Estimates, from a fitted model

ML-estimated band gap [eV]:
ZnCd3.9Mn0.1O5 2.50
H1.95F0.05 13.38
Sr2SmBeGaS6 3.11
Cs2Sn(PO3)2 (P21/c) 4.16
InH 2.02
GaSe0.9Te0.1 1.95
Ba2I22Mn3Tl12 2.57
Cs6Ho21S34F 2.39
CsCdTbFeTe4 0.98
Ge0.07TePb0.93 0.30
AlFeZn2Se5 1.87
Cu3Se1.96S0.04Cl2 1.37
K2Hg(SnSe3)2 1.88
Cu2TaFO5 2.04
NaAgSe 1.17
Ge0.2Pb0.8S 1.41
CeHoTe3 0.68
Sr4TiSb4 0.67
Ba4GdB3O10 5.44
Ge2H6Ni7O14 (P63) 3.43
Ba2SmIn0.8Bi0.2Te5 1.28
Sm2.2Cd0.8S4 2.29
CsV2RuO7F 1.42
Na5Ga0.4Bi0.6Se4 1.87